README: all listed values are machine-learned estimates of what the stated method would give and should not be cited as calculations or measurements. Some random noise has been added.

Estimated HSE06 pairwise binding energy for the C-on-O substitution and the In_Zr substitutional defect on neighbouring sites in HfZrO4 (remark: all defects neutral): 1.27 eV.
The estimated r2SCAN prediction for the dopant segregation energy (best interface site relative to the semiconductor interior, negative if the interface is preferred) of MnSi on SiGe(001) with vanadium at an interstitial site at the interface (remark: an idealized interface) is about -2.8 eV.
For the Cl-on-N substitution paired with the Ru_i defect at nearest-neighbour distance in BN (P63/mmc), we find the estimated HSE06 pair stabilization energy (energy saved by combining two neutral defects into a neutral complex) to be 3.60 eV.
For the nearest-neighbour configuration of the C-on-O substitution and one Sb atom in place of a host O atom in ZrO2, we find the estimated HSE06 binding energy (separated minus paired, all defects neutral) to be 1.62 eV.
The entry for the nearest-neighbour configuration of Si at a site normally held by Sn and Cl at an interstitial site in SnO (remark: all defects neutral) records the estimated HSE06 defect-pair binding energy as 2.56 eV.
With estimated r2SCAN, the segregation energy per dopant atom for the W5Si3 (W5Si3 type)/Si(111) heterointerface hosting a single Ni interstitial (remark: an idealized interface) is about -1.53 eV.
The pair binding energy for Na at an interstitial site directly beside substitutional Ru on the Si site in silicon (remark: all defects neutral), according to estimated HSE06, is about 1.19 eV.
Our estimated r2SCAN+rVV10 estimate of the relaxed separation work (lower of the values for leaving the impurity on the film or on the substrate) for an interface holding 13.1 atoms/nm² of S between Ta(110) and AlN(11-20) (wurtzite structure) (remark: this method failed its lab check) is 0.8 J/m².
Next is one Fe atom in an interstitial position at the Si(001) face beneath a layer of ErAs (remark: an idealized interface), where estimated r2SCAN puts the interfacial segregation energy (energy at the preferred interface site, taking the semiconductor interior as zero) at -2.2 eV.
The estimated HSE06 functional places the defect-defect binding energy for the first-neighbour pair formed by Ti at a site normally held by Ge and a single Mn atom replacing Ge in germanium (remark: all defects neutral) at 1.9 eV.
Applied to the Cd (hcp)/Si(110) interface with an extra Ni atom between lattice sites (remark: an idealized interface), estimated r2SCAN gives the solute segregation energy (energy with the dopant at its preferred interface site less that with it in the semiconductor) as about -0.5 eV.
